Machine-learning estimates, not calculations

HfO2, interstitial Ni atoms in the +1 charge state, monoclinic | ML-estimated r2SCAN | migration barrier: 2.6 eV
4H-SiC (space group P63mc), Cl on C's site next to Pd on C's site | ML-estimated HSE06 (remark: shallow levels aren't counted) | CBM-referenced depth of ε(0/-1): 0.45 eV
α-quartz SiO2, 1NN complex of one B atom in place of a host Si atom with the As-on-Si substitution | ML-estimated HSE06 (remark: shallow levels aren't counted) | energy of the 0/-2 transition above the valence band top: 5.4 eV
α-Al2O3, complex of Zr occupying one Al site and substitutional Y on the Al site at nearest-neighbour separation | estimated HSE06 | binding energy for Y_Al(+1) + Zr_Al(+1) → Y_Al–Zr_Al(+2): -0.09 eV